Surrogate-model predictions

wurtzite aluminium nitride, yttrium on the aluminum site neighboring tin on the aluminum site / surrogate HSE06 hybrid DFT / binding energy E$_b$ (positive means attraction) for Fermi energy at mid-gap -0.02 eV